Machine-learning estimates, not calculations

tetragonal MoB(001)/rhombohedral Ba₃Nb₂O₈(01-12) stack | surrogate r²SCAN+rVV10 (remark: this method failed a lab check: work of separation) | separation work: 0.89 J m-2
P6/mmm NbB2(10-11) on P42/nmc HfO2(100) | surrogate r²SCAN+rVV10 (remark: this method failed a lab check: work of separation) | separation work: 1.57 J m-2
tetragonal Ti₄O₅(001)/hexagonal Zr(0001) stack | surrogate r²SCAN+rVV10 | separation work: 3.28 J m-2
trigonal Ta₂C(0001)/cubic Ni₃Si(111) stack | surrogate r²SCAN+rVV10 | separation work: 5.32 J m-2
cubic LaSn₃(100)/tetragonal Ca₄P₂O(001) stack | surrogate r²SCAN+rVV10 (remark: this method failed a lab check: work of separation) | separation work: 0.95 J m-2
tetragonal MnAl(201)/orthorhombic Cu₃Ge(001) stack | surrogate r²SCAN+rVV10 | separation work: 2.61 J m-2
tetragonal TiAl(001)/orthorhombic NiFe₂O₄(100) [spinel (110)] stack | surrogate r²SCAN+rVV10 (remark: this method failed a lab check: work of separation) | separation work: 3.88 J m-2
cubic RhSi(111)/hexagonal GaN(0001)B stack | surrogate r²SCAN+rVV10 (remark: this method failed a lab check: work of separation) | separation work: 3.56 J m-2
P-3m1 CaMg2As2(0001) on P-3m1 HfSe2(0001) | surrogate r²SCAN+rVV10 | separation work: 0.48 J m-2
orthorhombic SrNbO₃(010)/cubic ScS(100) stack | surrogate r²SCAN+rVV10 | separation work: 1.71 J m-2
Fm-3m LaTe(100) on Pm-3n Nb3Au(100) | surrogate r²SCAN+rVV10 | separation work: 1.83 J m-2
I41md NbAs(101) on Fd-3m C(110) | surrogate r²SCAN+rVV10 (remark: this method failed a lab check: work of separation) | separation work: 4.1 J m-2
cubic NbIr₃(111)/trigonal La₂O₂Se(0001) stack | surrogate r²SCAN+rVV10 (remark: this method failed a lab check: work of separation) | separation work: 1.64 J m-2
Fm-3m Ir(111) on Pm-3m YPd3(111) | surrogate r²SCAN+rVV10 | separation work: 3.86 J m-2
tetragonal Ti₂N(110)/trigonal Ta₂C(10-10) stack | surrogate r²SCAN+rVV10 | separation work: 5.16 J m-2
trigonal Ti₃O(10-10)/orthorhombic ZnO₂H₂(001) stack | surrogate r²SCAN+rVV10 (remark: this method failed a lab check: work of separation) | separation work: 2.5 J m-2